W11MoO36 (space group Pmmm); ML-r2SCAN meta-GGA; hole-polaron binding energy Eb: 240 meV
Ra5CaSe6 (space group C2/m); ML-r2SCAN+rVV10 and r2SCAN; hole-polaron binding energy Eb: 67 meV
MgZnTeS (space group P3m1); ML-r2SCAN meta-GGA; hole-polaron binding energy Eb: 41 meV
BaInAlSe4 (space group P4/nbm); ML-r2SCAN+rVV10 and r2SCAN; hole-polaron binding energy Eb: 49 meV
CdBeSe2 (space group Pmc2_1); ML-r2SCAN meta-GGA; hole-polaron binding energy Eb: 34 meV
CuHg2AlS4 (space group I-4); ML-r2SCAN meta-GGA; hole-polaron binding energy Eb: 30 meV
NH4AlF4 (ammonium tetrafluoroaluminate) (space group Cmc2_1); ML-r2SCAN+rVV10 and r2SCAN; hole-polaron binding energy Eb: 493 meV
HfTiCo2Sb2 (space group Pm); ML-r2SCAN meta-GGA; hole-polaron binding energy Eb: 16.3 meV
MgZrRhAl (space group F-43m); ML-r2SCAN meta-GGA; hole-polaron binding energy Eb: 12.4 meV
Cs2BiCu3S4 (space group P213); ML-r2SCAN+rVV10 and r2SCAN; hole-polaron binding energy Eb: 66 meV
MgBeSe2 (space group Pna21); ML-r2SCAN+rVV10 and r2SCAN; hole-polaron binding energy Eb: 60 meV
SnO(SeO4) (space group C2/c); ML-r2SCAN meta-GGA; hole-polaron binding energy Eb: 329 meV
Sr10Tb2Ni5SeO21 (space group P-3m1); ML-r2SCAN meta-GGA; hole-polaron binding energy Eb: 246 meV
K2Li2HfS4 (space group C2/m); ML-r2SCAN meta-GGA; hole-polaron binding energy Eb: 115 meV
LaEr3Au2S8 (space group P21); ML-r2SCAN meta-GGA; hole-polaron binding energy Eb: 52 meV
Sm3GaO6 (space group Cmc2_1); ML-r2SCAN meta-GGA; hole-polaron binding energy Eb: 300 meV
MgGa2Sb2Se7 (space group Pnma); ML-r2SCAN meta-GGA; hole-polaron binding energy Eb: 39 meV
ZnSe2 (zinc diselenide) (space group Pa-3); ML-r2SCAN meta-GGA; hole-polaron binding energy Eb: 18.7 meV
Be2HfO4 (space group C222); ML-r2SCAN meta-GGA; hole-polaron binding energy Eb: 309 meV
Sr3Y4O9 (space group R3); ML-r2SCAN meta-GGA; hole-polaron binding energy Eb: 346 meV
NaLiPbO2 (space group Pca21); ML-r2SCAN meta-GGA; hole-polaron binding energy Eb: 184 meV
CsLuS2 (space group R-3m); ML-r2SCAN+rVV10 and r2SCAN; hole-polaron binding energy Eb: 78 meV
SrLi4Ca3N4 (space group Pm); ML-r2SCAN meta-GGA; hole-polaron binding energy Eb: 175 meV
YCuTe2 (space group P3m1); ML-r2SCAN+rVV10 and r2SCAN; hole-polaron binding energy Eb: 9.9 meV